# Learned estimates of DFT results

InLa7N8 in Cm, No. 8 by ML-r²SCAN => average linear thermal expansion coefficient at 300 K 9 10⁻⁶/K
NdGeTaO6 in P312 by ML-r2SCAN, quasi-harmonic to first order => αV/3 at 300 K (r2SCAN) 5 10⁻⁶/K